A fitted model's guesses for known or invented materials.

AlBr<sub>4</sub>Cl<sub>4</sub>Cs<sub>8</sub>H<sub>2</sub> (Cm) was studied in ML-HSE06 hybrid DFT, where its predicted minimum direct band gap equals 3.01 eV.
Fe<sub>4</sub>O<sub>8</sub>Si (C2/m) was studied in ML-r2SCAN+U, where its predicted minimum direct band gap equals 2.29 eV.
Within ML-r2SCAN+U, manganese chromium zirconium oxide (MnCrZrO<sub>6</sub>) (P4<sub>2</sub>nm) is found to have a predicted minimum direct band gap of 0.53 eV.
praseodymium hafnium oxide (Pr<sub>2</sub>Hf<sub>3</sub>O<sub>9</sub>) (P-3c1) was studied in ML-HSE06 hybrid DFT (remark: 4f levels left out), where its predicted minimum direct band gap equals 5.65 eV.
Within ML-r2SCAN meta-GGA, LuGa3(BO3)4 (R32) is found to have a predicted minimum direct band gap of 5.64 eV.
Within ML-HSE06 hybrid DFT, MnZnFe(AsO4)2(O2) (P-1) is found to have a predicted minimum direct band gap of 2.67 eV.
Sr3Te2Se (Cc) was studied in ML-r2SCANh, where its predicted minimum direct band gap equals 3.25 eV.
Cu<sub>2</sub>S<sub>2</sub>SiTe<sub>2</sub>Zn (P1) was studied in ML-HSE06 hybrid DFT, where its predicted minimum direct band gap equals 1.95 eV.
CaZnF4 (I41/amd) was studied in ML-HSE06 hybrid DFT, where its predicted minimum direct band gap equals 7.42 eV.
Within ML-HSE06 hybrid DFT, Pb2Cu(PO4)2 (C2/m) is found to have a predicted minimum direct band gap of 4.07 eV.
Within ML-r2SCAN meta-GGA, LaS<sub>3</sub>Sb (C2/m) is found to have a predicted minimum direct band gap of 1.47 eV.
Within ML-r2SCAN meta-GGA, Li2Ba2Al(PO4)3 (P21/c) is found to have a predicted minimum direct band gap of 5.88 eV.